a-Ga22.6Ba12.6Pb6.5Zr1.7O56.5 / ML-r2SCAN+rVV10 (remark: a learned potential made the glass) / Young's modulus 51.9 GPa
amorphous C63N20Si17 at 2.755 g/cm³ / ML-r2SCAN+rVV10 (remark: a learned potential made the glass) / Young's modulus 289 GPa
amorphous hafnium-cobalt-niobium-boron alloy (35 at.% Hf, 32 at.% Co, 7 at.% Nb and 26 at.% B) / ML-DFT-r2SCAN (remark: a learned potential made the glass; the modulus is about 15% above a fully relaxed glass's) / Young's modulus 157 GPa
amorphous Si61La34Hf5 oxynitride with 15% N / ML-r2SCAN+rVV10 (remark: a learned potential made the glass) / Young's modulus 88 GPa
a-Si20.8P7.7Ti3.5O67.9 / ML-r2SCAN+rVV10 (remark: a learned potential made the glass) / Young's modulus 61 GPa
amorphous Si79La17B4 oxide / ML-r2SCAN+rVV10 (remark: a learned potential made the glass) / Young's modulus 62 GPa
a-Si19.6Y8.1Ti4.9Al2.5O64.9 / ML-r2SCAN+rVV10 (remark: a learned potential made the glass) / Young's modulus 84 GPa
a-Nb14.8W12.1O73.2 / ML-r2SCAN+rVV10 (remark: a learned potential made the glass) / Young's modulus 43.6 GPa
amorphous zirconium-carbon-hydrogen (9 at.% Zr, 81 at.% C and 10 at.% H, mass density 3.136 g cm⁻³) / ML-r2SCAN+rVV10 (remark: a learned potential made the glass) / Young's modulus 573 GPa
a-Al21.1Y12.9Zr5.1O61 / ML-r2SCAN+rVV10 (remark: a learned potential made the glass) / Young's modulus 130 GPa
a-Ti14.5Sn12.5Ga7.6O65.4 / ML-r2SCAN+rVV10 (remark: a learned potential made the glass) / Young's modulus 124 GPa
amorphous B75C20H5 at 2.215 g/cm³ / ML-r2SCAN+rVV10 (remark: a learned potential made the glass) / Young's modulus 297 GPa
amorphous Hf54Si31Ba15 oxide / ML-r2SCAN+rVV10 (remark: a learned potential made the glass) / Young's modulus 91 GPa
amorphous arsenic-tellurium-sulfur (26 at.% As, 14 at.% Te and 60 at.% S) / ML-r2SCAN+rVV10 (remark: a learned potential made the glass) / Young's modulus 14.5 GPa
amorphous Zn62Sn26Ga7W5 oxide / ML-r2SCAN+rVV10 (remark: a learned potential made the glass) / Young's modulus 104 GPa
amorphous iron-silicon-phosphorus alloy (70 at.% Fe, 15 at.% Si and 15 at.% P) / ML-DFT-r2SCAN (remark: a learned potential made the glass; the modulus is about 15% above a fully relaxed glass's) / Young's modulus 158 GPa